Estimates for ideal, clean interfaces

1. Fd-3m La2Zr2O7(110) on P-4m2 CdZnTe2(100) [zincblende (110)]: ML-r²SCAN+rVV10 work of interfacial separation 0.48 J/m2
2. F-43m InAs(110) on Ama2 Sr2SnS4(100): ML-r²SCAN+rVV10 work of interfacial separation 0.53 J/m2
3. fcc Pb(100) with a trigonal Ta2C(10-10) overlayer: ML-r²SCAN+rVV10 work of interfacial separation 2.51 J/m2
4. rhombohedral LaAlO3(11-20) with a rhombohedral RbHoO2(10-14) overlayer: ML-r²SCAN+rVV10 work of interfacial separation 1.09 J/m2
5. hexagonal CdSe(0001)A with a cubic RuAl(110) overlayer: ML-r²SCAN+rVV10 (remark: this method failed a lab check: work of separation) work of interfacial separation 1.48 J/m2
6. tetragonal HfO2(001) with a scheelite-type ZrGeO4(001) overlayer: ML-r²SCAN+rVV10 work of interfacial separation 3.48 J/m2
7. tetragonal Zr5Te4(110) with a L10 NbIr(101) overlayer: ML-r²SCAN+rVV10 work of interfacial separation 2.05 J/m2
8. hexagonal ZnS(10-10) with an orthorhombic ScGe(001) overlayer: ML-r²SCAN+rVV10 (remark: this method failed a lab check: work of separation) work of interfacial separation 0.94 J/m2
9. orthorhombic Y3Ge5(001) with a cubic LaCd(100) overlayer: ML-r²SCAN+rVV10 work of interfacial separation 2.4 J/m2
10. cubic TiRu(110) with a cubic ScPt3(100) overlayer: ML-r²SCAN+rVV10 work of interfacial separation 4.74 J/m2
11. Be(0001)/molybdite-type MoO3(100): ML-r²SCAN+rVV10 (remark: this method failed a lab check: a work of adhesion's change between two substrates) work of separation (WoS) 2.58 J/m2
12. fcc Ag(100) with a C40 NbGe2(0001) overlayer: ML-r²SCAN+rVV10 work of interfacial separation 2.14 J/m2